| Crystal | Space group | System | Theory | Result |
|---|---|---|---|---|
| MgSb2Se4 | R-3m, #166 | - | ML-r2SCAN+rVV10 | κ_L (avg., isotopically pure, 300 K, r2SCAN-BTE) 1.84 W/m·K |
| InVF6 | R-3, #148 | at 300 K | ML-r2SCAN+U | isotopically pure lattice thermal conductivity 5.4 W/m·K |
| Li5CoH8 | Cmmm, #65 | temperature: 300 | ML-r2SCAN meta-GGA | κ_L (avg., isotopically pure, 300 K, r2SCAN-BTE) 6.1 W/m·K |
| Cs3SrBiZrTe3 | P-1, #2 | - | ML-r2SCAN meta-GGA | κ_L (avg., isotopically pure, 300 K, r2SCAN-BTE) 0.251 W/m·K |
| In3AsCrS7 | P2_1, #4 | at 300 K | ML-r2SCAN meta-GGA | isotopically pure lattice thermal conductivity 0.97 W/m·K |
| Li6Mn2ON2S | P4mm, #99 | at 300 K | ML-r2SCAN meta-GGA | isotopically pure lattice thermal conductivity 5.3 W/m·K |
| UTiO5 | Pmn21 | - | ML-r2SCAN meta-GGA | κ_L (avg., isotopically pure, 300 K, r2SCAN-BTE) 3.7 W/m·K |
| HfSeS | P-3m1, #164 | - | ML-r2SCAN+rVV10 | κ_L (avg., isotopically pure, 300 K, r2SCAN-BTE) 10.0 W/m·K |
| RbPdF3 | Pm-3m, #221 | at 300 K | ML-r2SCAN meta-GGA | isotopically pure lattice thermal conductivity 2.08 W/m·K |
| In5P3S3 | Pmm2, #25 | at 300 K | ML-r2SCAN+rVV10 | isotopically pure lattice thermal conductivity 6.3 W/m·K |
| Y2MgHfTe6 | P-31m, #162 | - | ML-r2SCAN+rVV10 | κ_L (avg., isotopically pure, 300 K, r2SCAN-BTE) 2.11 W/m·K |
| Zn3CoS4 | P-43m, #215 | at 300 K | ML-r2SCAN meta-GGA | isotopically pure lattice thermal conductivity 36 W/m·K |
| Rb8Ta6O19 | I4/m | at 300 K | ML-r2SCAN meta-GGA | isotopically pure lattice thermal conductivity 0.64 W/m·K |
| YCuS2 | P6_322, #182 | - | ML-r2SCAN+rVV10 | κ_L (avg., isotopically pure, 300 K, r2SCAN-BTE) 2.36 W/m·K |
| Y2UO6 | P2/c, #13 | temperature: 300 | ML-r2SCAN meta-GGA | κ_L (avg., isotopically pure, 300 K, r2SCAN-BTE) 4.8 W/m·K |
| Ag2MgSnSe4 | I-42m, #121 | temperature: 300 | ML-r2SCAN meta-GGA | κ_L (avg., isotopically pure, 300 K, r2SCAN-BTE) 0.72 W/m·K |
| Ca5TaN5 | Pbcm, #57 | at 300 K | ML-r2SCAN meta-GGA | isotopically pure lattice thermal conductivity 4.2 W/m·K |
| SrSb2O6 | P2_1/c, #14 | - | ML-r2SCAN meta-GGA | κ_L (avg., isotopically pure, 300 K, r2SCAN-BTE) 7.3 W/m·K |
| LiCeClF4 | C2/m, #12 | temperature: 300 | ML-r2SCAN meta-GGA | κ_L (avg., isotopically pure, 300 K, r2SCAN-BTE) 2.05 W/m·K |
| CsRbSe | P4/nmm, #129 | - | ML-r2SCAN meta-GGA | κ_L (avg., isotopically pure, 300 K, r2SCAN-BTE) 0.67 W/m·K |
| Te16SeO47 | C2, #5 | - | ML-r2SCAN meta-GGA | κ_L (avg., isotopically pure, 300 K, r2SCAN-BTE) 14.6 W/m·K |
| Rb5SnAs2N | P2_1/c, #14 | - | ML-r2SCAN+rVV10 | κ_L (avg., isotopically pure, 300 K, r2SCAN-BTE) 0.43 W/m·K |
| GeBi4F14 | P4_2mc, #105 | at 300 K | ML-r2SCAN meta-GGA | isotopically pure lattice thermal conductivity 1.00 W/m·K |
| MnCr2Se2S2 | F-43m, #216 | at 300 K | ML-r2SCAN meta-GGA | isotopically pure lattice thermal conductivity 12.4 W/m·K |
| Zn4MnTe5 | Cm | temperature: 300 | ML-r2SCAN+rVV10 | κ_L (avg., isotopically pure, 300 K, r2SCAN-BTE) 11.7 W/m·K |
| ordered Ge0.5Si0.5As | Pm, #6 | at 300 K | ML-r2SCAN meta-GGA | isotopically pure lattice thermal conductivity 25.4 W/m·K |
| RaSc2S4 | Cmcm, #63 | at 300 K | ML-r2SCAN meta-GGA | isotopically pure lattice thermal conductivity 2.59 W/m·K |
| NaCuHfSe2S | Cmcm, #63 | at 300 K | ML-r2SCAN+rVV10 | isotopically pure lattice thermal conductivity 1.89 W/m·K |
| K2PdTe2 | Cmcm | at 300 K | ML-r2SCAN+rVV10 | isotopically pure lattice thermal conductivity 1.03 W/m·K |
| AgMnAsO4 | Pnma | at 300 K | ML-r2SCAN+U | isotopically pure lattice thermal conductivity 1.53 W/m·K |
| C14H12O4S | Cc, #9 | at 300 K | ML-r2SCAN meta-GGA | isotopically pure lattice thermal conductivity 1.23 W/m·K |
| AuF2 | Immm, #71 | at 300 K | ML-r2SCAN+rVV10 | isotopically pure lattice thermal conductivity 5.2 W/m·K |